CaMn3As2Pd5Au6 [#156]
functional: ML-DFT-r2SCAN
formation energy: -0.39 eV per atom

Ca2Y2Fe6Ru [R3m]
functional: ML-r2SCAN+rVV10
bulk modulus: 75 GPa